ML-r2SCAN+rVV10 gives cubic Bi4Si3O12(110) deposited on zircon-type HfSiO4(101) (remark: this method failed a lab check) a work of separation (WoS) of 1.40 J/m2.
ML-r2SCAN+rVV10 with HSE06 band edges gives the TiO2(100) (rutile structure)–NiAl(110) interface an n-type Schottky barrier height of 0.29 eV.
ML-r2SCAN+rVV10 gives amorphous 73.9Al2O3–20.9SiO2–5.2HfO2 (mol%) (remark: a learned potential made the glass) a formation energy of -3.21 eV/atom.
ML-r²SCAN gives La2Pt6SnB (lanthanum platinum tin boride) (R-3m, rhombohedral) a formation energy per atom of -0.91 eV/atom.
ML-r2SCAN+rVV10 predicts that Al3Sc(111) on Pt2Si(101) (ThH2 structure) (remark: this method failed a lab check) has an interfacial cleavage energy of 2.98 J/m2.
ML-r²SCAN gives the Y-Ru compound Y3Ru (Cmcm, orthorhombic) a predicted bandgap of 0.00 eV.
ML-r2SCAN+rVV10 with HSE06 band edges predicts that the orthorhombic Zn2SnO4(100) [spinel (110)]/tetragonal PbTiO3(100) heterointerface has a valence-band offset (film minus the substrate) of -0.75 eV.
ML-r2SCAN+U predicts that MgNiF4 (magnesium nickel fluoride) (Cmmm, orthorhombic) (300 K) has a monoisotopic lattice thermal conductivity of 17.8 W m⁻¹ K⁻¹.
ML-HSE predicts that the (010) surface of BaZnOS (Cmcm) (from the bulk band edges) has an ionization potential of 6.28 eV.
ML-r²SCAN predicts that amorphous SiO2/HfO2 with an oxide layer of 50% Tb and 50% Sr, at 10.9×10¹⁴ cations/cm² (remark: a learned potential made the glass; this method failed a lab check; the HfO2 is largely crystalline) has a V_th shift of -0.844 V.
ML-r2SCAN+rVV10 gives TaAg3Te2S2 (C2/m) a G of 10.9 GPa.
ML-r2SCAN+rVV10 with HSE06 band edges predicts that a bismuth-for-selenium substitution (BiSe) in GeAsSe (C2/m, monoclinic) (under the most favorable growth conditions for the defect) (remark: further charges may be stable) has an energy of defect formation with the Fermi level at the gap centre of 1.23 eV.
ML-r²SCAN gives TiAl3Zn2 (Imma) a plasma frequency ω_p of 3.83 eV.
ML-r2SCAN on a learned potential's paths gives vacancy-mediated cobalt self-diffusion in Ti3CoC2 (titanium cobalt carbide) (P63/mmc, hexagonal) (path: the easiest) a diffusion energy barrier of 1.54 eV.
ML-r²SCAN gives an IrSi/InAlP2(001) Schottky contact an interfacial energy per unit area (γ_int) of 1.30 J/m2.
ML-HSE gives an indium-for-cadmium substitution (InCd) in ordered CdTe0.25Se0.75 (P-43m, cubic) (remark: further charges may be stable) a transition level ε(+1/0) measured from the VBM of 1.40 eV.